Machine-learning estimates, not calculations

Compound & Symmetry & Case & Functional & Result \\
\hline
wurtzite GaN & - & empty N lattice site as a nearest neighbour of an interstitial Ga atom & ML-HSE06 & reaction energy gain for v_N(+1) + Ga_i(+1) → v_N–Ga_i(+2) 2.1 eV \\
HfZrO4 & Pc & complex of aluminum at a hafnium site and a germanium atom occupying a zirconium site, an ordered alloy & surrogate HSE06 & binding energy (positive if they attract) (Al_Hf(-1) + Ge_Zr(-2) → Al_Hf–Ge_Zr(-3)) 0.08 eV \\
wurtzite ZnO & - & single Ti atom replacing Zn immediately neighbouring La at a site normally held by Zn & estimated HSE06 & binding energy of the pair in charge state +2 -0.37 eV \\
β-Si3N4 & - & nearest-neighbor pair of an Y_Si substitution and tellurium substituting for nitrogen & estimated HSE06 & binding energy of the complex formed via Te_N(+1) + Y_Si(-1) → Te_N–Y_Si(0) 1.07 eV \\
zinc-blende GaAs & - & Nb on Ga's site next to a vacancy of Ga & surrogate HSE06 & binding energy of the pair in charge state 0 1.24 eV \\
α-Al2O3 & - & C_O substitution next to a Li_i interstitial & ML-estimated HSE06 & neutral-state association energy 5.37 eV \\
wurtzite AlN & P63mc & Sc on Al's site next to Y on Al's site & ML-predicted HSE06 & binding energy with pair and constituents neutral -0.06 eV \\
quartz (SiO2) & P3221 & Al_Si-Zn_Si pair & estimated HSE06 & binding energy (positive if they attract) (Al_Si(-1) + Zn_Si(-2) → Al_Si–Zn_Si(-3)) -2.07 eV \\
m-ZrO2 & - & F_O substitutional defect adjacent to substitutional Li on the Zr site & surrogate HSE06 & reaction energy gain for F_O(+1) + Li_Zr(-1) → F_O–Li_Zr(0) 0.85 eV \\
fluorite CeO2 & - & N on O's site next to interstitial Na & estimated HSE06 & binding energy of the pair in charge state +4 -0.14 eV \\
monoclinic HfO2 & P21/c & As in place of one Hf atom next to Be substituting for Hf & estimated HSE06 & neutral binding energy 2.92 eV \\
α-CaF2 & - & single Hf atom replacing Ca immediately neighbouring one Li atom in place of a host Ca atom & ML-HSE06 & binding energy of the complex formed via Hf_Ca(0) + Li_Ca(-1) → Hf_Ca–Li_Ca(-1) 0.27 eV \\
crystalline InGaZnO4, with Ga and Zn ordered in rows & - & complex of Re substituting for In and a H_i interstitial & ML-predicted HSE06 & fixed-charge binding energy (q = +1) 0.31 eV \\
diamond cubic Si & Fd-3m & nickel atom at an interstitial site beside palladium at a silicon site & ML-estimated HSE06 & reaction energy gain for Pd_Si(-1) + Ni_i(0) → Pd_Si–Ni_i(-1) 0.53 eV \\
h-BN & P63/mmc & As replacing a N atom paired with Se substituting for N & ML-estimated HSE06 & equilibrium binding energy at the conduction band's bottom 0.63 eV \\
2H-WS2 & P63/mmc & Ta-on-W substitution and one Na atom in place of a host W atom on neighbouring sites & surrogate HSE06 & binding energy for all-neutral constituents 0.36 eV \\
zinc-blende InP & F-43m & one Te atom in place of a host P atom directly beside a vacancy on the In sublattice & estimated HSE06 & Fermi-level-dependent binding energy at the valence band's top 0.8 eV \\
bixbyite In2O3 & Ia-3 & Mg-on-In substitution immediately neighbouring one Te atom in place of a host O atom & surrogate HSE06 & binding energy with pair and constituents neutral 1.44 eV \\
SiGe, ordered as zinc blende (the real alloy is random) & - & Pd_Si substitution beside substitutional F on the Ge sublattice & ML-HSE06 & binding energy (positive if they attract) (F_Ge(0) + Pd_Si(-1) → F_Ge–Pd_Si(-1)) 1.93 eV \\
orthorhombic Si2N2O & - & Mn interstitial beside Li replacing a Si atom & estimated HSE06 & energy released by the reaction Li_Si(-2) + Mn_i(+1) → Li_Si–Mn_i(-1) 3.51 eV \\
4H-SiC & - & complex formed by vanadium at an interstitial site and C-site Be & ML-estimated hybrid DFT (HSE06) & pairing energy for Be(C) (q = 0) + vanadium(i) (q = +3) ⇌ (Be(C)-vanadium(i)) (q = +3) (isolated defects minus complex) 2.69 eV \\
cubic ZnS & - & In_Zn substitution paired with interstitial cobalt & surrogate HSE06 & binding energy (Fermi level at the conduction band's bottom) 0.52 eV \\
bulk 2H-WSe2 & - & I on Se's site next to a vacancy of Se & estimated HSE06 & defect-pair binding energy for I_Se(+1) + v_Se(-1) + e⁻ → I_Se–v_Se(-1) 0.6 eV \\
CuAu-I ordered InGaAs2 & - & complex of an Ag_In substitution and substitutional Ta on the Ga sublattice, an ordered alloy & estimated HSE06 & pair binding energy for a Fermi level at the conduction band's bottom 0.81 eV \\